These calculated values have been blurred a little, so none is exact.

The approximate HSE06 + spin-orbit coupling functional places the E<sub>seg</sub> (bulk → site) for P for Ge in the film (site 3, with 5 Ti and 2 Ge as neighbours) at a contact of amorphous Ti0.50(Si,Ge)0.50 on Si0.5Ge0.5, sample 3 at -1.9 eV.
Note on the amorphous Ti<sub>0.50</sub>(Si,Ge)0.50 contact to Si<sub>0.5</sub>Ge<sub>0.5</sub> with Ge replaced by Ga at film site 10 (neighbouring atoms 3 Ti, 1 Ge and 3 Si, sample 7): E<sub>seg</sub> (bulk → site) with approximate r²SCAN (VASP, relaxed) is about -0.65 eV.
Going by approximate r²SCAN (VASP, relaxed), the E<sub>seg</sub> (bulk → site) for Ga for Ge in the film (site 13, with 8 Ti and 1 Si as neighbours) at a contact of amorphous Ti0.50(Si,Ge)0.50 on Si0.5Ge0.5, sample 3 should be 0.1 eV.
Approximate r²SCAN (VASP, relaxed) E<sub>seg</sub> (bulk → site) for Sb for Si in plane 2 (site 4, with 1 Ti and 4 Si as neighbours) at a contact of amorphous Ti0.50Si0.50 on Si, sample 15: about -0.41 eV.
This section concerns the carbon dopant occupying void site 3, next to 1 Ti and 2 Ge atoms, in the amorphous layer of a-Ti<sub>0.50</sub>(Si,Ge)0.50/Si<sub>0.5</sub>Ge<sub>0.5</sub> contact sample 4, whose E<sub>seg</sub> (bulk → site) in approximate r²SCAN (VASP, relaxed, k points: 4) is -1.19 eV.
The E<sub>seg</sub> (bulk → site) obtained with approximate r²SCAN (VASP, relaxed, k points: 6) for a-Zr<sub>0.50</sub>Si<sub>0.50</sub>/Si interface model 1 with Ga_Si in plane 4 (site 1, 4 Si in the first shell) is 0.12 eV.
Turning to a-Pt<sub>0.50</sub>Si<sub>0.50</sub>/Si interface model 1 with As_Si in plane 1 (site 1, 4 Si in the first shell), the approximate r²SCAN (VASP, unrelaxed, k points: 2, spin orbit: False) E<sub>seg</sub> (bulk → site) amounts to about -0.69 eV.
The approximate HSE06 + spin-orbit coupling prediction for the E<sub>seg</sub> (bulk → site) of a-Pt<sub>0.50</sub>Si<sub>0.50</sub>/Si contact sample 3 with interstitial P in the film (site 3, neighbors: 5 Pt, 3 Si) (remark: the film changed) is about -0.27 eV.
Based on approximate r²SCAN (Ansatz, on VASP's structure, k points: 4), the E<sub>seg</sub> (bulk → site) for B-doped a-Ti<sub>0.33</sub>(Si,Ge)0.67/Si<sub>0.5</sub>Ge<sub>0.5</sub> contact sample 2 (dopant on Si site 1, plane 1, coordination: 2 Ge + 2 Si) is estimated at 0.14 eV.
As for a-Ti<sub>0.50</sub>(Si,Ge)0.50/Si<sub>0.5</sub>Ge<sub>0.5</sub> (contact sample 6, dopant: Sb on Ge, plane 4, site 3, NN: 1 Ge, 3 Si), the E<sub>seg</sub> (bulk → site) with approximate HSE06 (VASP, unrelaxed, spin: True, spin orbit: False) comes out at about -0.69 eV.
We consider an amorphous Ti<sub>0.50</sub>(Si,Ge)0.50 contact on Si<sub>0.5</sub>Ge<sub>0.5</sub> (sample 4) with B next to 1 Ti, 2 Ge and 1 Si atoms at void site 3 of the film, for which the approximate r²SCAN (Ansatz, unrelaxed) E<sub>seg</sub> (bulk → site) is 0.45 eV.
With the approximate r²SCAN (VASP, relaxed) functional, the E<sub>seg</sub> (bulk → site) for C-doped a-Ti<sub>0.50</sub>(Si,Ge)0.50/Si<sub>0.5</sub>Ge<sub>0.5</sub> contact sample 17 (dopant on Si site 1, plane 2, coordination: 2 Ge + 2 Si) works out to about -0.19 eV.
The entry for the P-on-Si substitution with 1 Ti and 3 Si neighbours in the film of the a-Ti<sub>0.50</sub>Si<sub>0.50</sub>-on-Si contact (site 1, sample 4) records the approximate HSE06 + spin-orbit coupling E<sub>seg</sub> (bulk → site) as -0.89 eV.
Q: What is the approximate r²SCAN (VASP, unrelaxed, cells: 4, spin orbit: False) E<sub>seg</sub> (bulk → site) for a-Ti<sub>0.50</sub>Si<sub>0.50</sub>/Si interface model 17 with Sb_Si in plane 3 (site 1, 4 Si in the first shell)? A: -0.34 eV.
For the E<sub>seg</sub> (bulk → site) for Sb_Si at the a-Ti<sub>0.62</sub>Si<sub>0.38</sub>/Si contact (sample 2, plane 1, site 3, neighbours: 4 Ti, 3 Si), the approximate HSE06 + spin-orbit coupling value is -0.75 eV.
